Os(0001) coating on TiAl-terminated Ti3AlC(001)
functional: ML-r2SCAN+rVV10
remark: this method failed a lab check
ideal work of separation (W_sep): 4.49 J/m²

Pd(111) coating on B-terminated ScB2(0001)
functional: ML-r2SCAN+rVV10
remark: this method failed a lab check
ideal work of separation (W_sep): 4.81 J/m²

Ni(111) on HfC(001) (rock salt structure)
functional: ML-r2SCAN+rVV10
remark: this method failed a lab check
ideal work of separation (W_sep): 3.23 J/m²

Ag(111) on MgSiN2(100) (β-NaFeO2 structure)
functional: ML-r2SCAN+rVV10
remark: this method failed a lab check
ideal work of separation (W_sep): 1.32 J/m²

TiAl(101) coating on TaSi2(11−21)
functional: ML-r2SCAN+rVV10
remark: this method failed a lab check
ideal work of separation (W_sep): 3.62 J/m²

Pd(001) coating on Ta-terminated tungsten carbide-type TaN(0001)
functional: ML-r2SCAN+rVV10
remark: this method failed a lab check
ideal work of separation (W_sep): 5.90 J/m²

AgMg(110) coating on V-terminated V2AlC(0001)
functional: ML-r2SCAN+rVV10
remark: this method failed a lab check
ideal work of separation (W_sep): 3.15 J/m²

CuAu(101) on LiGaO2(100) (β-NaFeO2 structure)
functional: ML-r2SCAN+rVV10
remark: this method failed a lab check
ideal work of separation (W_sep): 1.48 J/m²